Formula & Symmetry & Case & Theory & Remark & Result \\
\hline
Ti2V8O15 & C2/c & - & ML-HSE06 & - & electronic zero-frequency reflectivity R(0) 0.208 \\
Y$_3$TiO$_6$ & Pm, monoclinic & - & ML-r2SCAN+U & - & modulus of hydrostatic compression 144 GPa \\
MgCa$_3$Br$_8$ & R$\bar{3}$m, rhombohedral & - & ML-r2SCAN+rVV10 & - & hole effective mass along c 0.66 m₀ \\
amorphous Hf43Al42Ba15 oxynitride with 29% N & - & - & ML-r2SCAN+rVV10 & a learned potential made the glass & mean cation coordination number 5.34 \\
NbIn$_2$ & Fd$\bar{3}$m, cubic & - & ML-r2SCAN & - & ZPVE 24.2 meV atom⁻¹ \\
Ba$_6$PdPtAu$_2$ & R3, rhombohedral & - & ML-r2SCAN & probably metallic, and in good metals electrons carry most of the heat & κ$_{min}$ 0.231 W/(m K) \\
Ca$_3$NiHf$_8$ & R3m, rhombohedral & - & ML-r2SCAN & - & ε$_1$ at 633 nm -2.4 \\
Sr$_3$CuIrO$_6$ & C2/c, monoclinic & - & ML-HSE06 & - & electronic zero-frequency reflectivity R(0) 0.127 \\
SHfZnIn & F$\bar{4}$3m, cubic & - & ML-r2SCAN & - & −ε′/ε″ (633 nm) 0.19 \\
YZr2Co2 & I4/mmm & - & ML-r2SCAN & - & elastic anisotropy (universal index) 0.34 \\
Ta$_6$RhSn & Pm$\bar{3}$, cubic & - & ML-r2SCAN & - & elastic stiffness constant C$_{12}$ 120 GPa \\
CaZr(BO$_3$)$_2$ (calcium zirconium borate) & R$\bar{3}$, rhombohedral & (10$\bar{1}$1) face & ML-r2SCAN & - & offset of occupied surface levels above the VB edge 0.77 eV \\
AgB$_3$As$_2$Te$_2$ & P$\bar{4}$m2, tetragonal & at 300 K & ML-r2SCAN+rVV10 & - & lattice thermal conductivity along the c axis 1.80 W/(m K) \\
Ca$_{16}$Pd$_{31}$Sm$_{32}$C$_{16}$Bi & I$\bar{4}$2m, tetragonal & - & ML-r2SCAN & - & density 7.35 g/cm3 \\
Cr$_{16}$Fe$_3$Ni$_4$TeS$_{32}$ & P2$_1$, monoclinic & - & ML-r2SCAN & - & F$_{vib}$(600 K) -97 meV atom⁻¹ \\
W (110) coating on rock salt-type NbC (110) & - & - & ML-r2SCAN+rVV10 & this method failed a lab check & equilibrium contact angle 71 deg \\
Bi$_2$SrO$_4$ & C2/m, monoclinic & - & ML-r2SCAN & - & energy separation between the two highest valence bands 0.075 eV \\
BaAu$_3$GaO$_4$ & P$\bar{1}$, triclinic & - & ML-r2SCAN & - & estimated minimum direct band gap 1.26 eV \\
BaIr$_2$BeB & I4mm, tetragonal & - & ML-r2SCAN & - & reflectance trough wavelength 486 nm \\
ReFe$_2$O$_9$Br & P$\bar{1}$, triclinic & - & ML-r2SCAN+rVV10 & - & energy offset of the second conduction band from the first 0.09 eV \\
ScHfPt$_6$ & P4/mmm, tetragonal & - & ML-r2SCAN & - & elastic stiffness constant C$_{33}$ 335 GPa \\
HfNiCuIr & F$\bar{4}$3m, cubic & - & ML-r2SCAN & - & −ε′/ε″ (633 nm) 0.21 \\
MnRhBe$_4$ & F$\bar{4}$3m, cubic & - & ML-r2SCAN & - & lowest energy among non-FM spin configurations, referenced to FM -14 meV per magnetic atom \\
MgCu2Zn & C2/m & - & ML-r2SCAN & - & ΔE$_f$ with SOC -0.11 eV per atom \\